Calculated results with some random noise added

- rutile SnO2 (space group P42/mnm), Al on Sn's site next to N on O's site: approximate HSE06 (remark: Al_Sn–N_O(+3) has rearranged away from the named sites; N_O(+4) may not be converged; the host may rearrange around N_O(+4)) binding energy Eb (Al_Sn[−] + N_O[4+] ⇌ (Al_Sn-N_O)[3+], energy cost of separating the pair) 3.83 eV
- cubic boron monoarsenide (space group F-43m, cubic), Si-on-B substitution adjacent to a B-site vacancy (SiB–VB): approximate HSE06 binding energy Eb (Si_B[+] + V_B[0] ⇌ (Si_B-V_B)[+], energy cost of separating the pair) 0.29 eV
- 2H-aluminium nitride, Ga-on-Al substitution adjacent to an Y-on-Al substitution (GaAl–YAl): approximate HSE06 binding energy Eb (neutral pair from neutral constituents, energy cost of separating the pair) 0.37 eV
- diamond cubic elemental silicon (space group Fd-3m, cubic), Sb at a substitutional site adjacent to a native Si interstitial (Sb_Si–Si_i): approximate HSE06 (remark: Sb_Si–Si_i(+1) is lower with its parts further apart) binding energy Eb (Sb_Si[+] + Si_i[0] ⇌ (Sb_Si-Si_i)[+], energy cost of separating the pair) 0 eV